MnIClO6 (Iba2) was studied in ML-r²SCAN+rVV10, where its effective hole mass equals 8 m₀.
Ca3Mn3Bi2Se9 (P-4m2) was studied in ML-r²SCAN, where its effective hole mass equals 1.2 m₀.
Within ML-r²SCAN, CsKBeH4 (Cmcm) is found to have an effective hole mass of 1.7 m₀.
Na2Zr(OH)6 (R-3) was studied in ML-r²SCAN, where its effective hole mass equals 6 m₀.
Within ML-r²SCAN, Li2Zn2Co2AuF16 (P-6c2) is found to have an effective hole mass of 15 m₀.
Within ML-r²SCAN+rVV10, N12H6O4·2H2O (P-1) is found to have an effective hole mass of 10 m₀.
Within ML-r²SCAN, Li6NBr3 (P21/c) is found to have an effective hole mass of 11 m₀.
Within ML-r²SCAN, Li2In2SeS3 (C2) is found to have an effective hole mass of 1.0 m₀.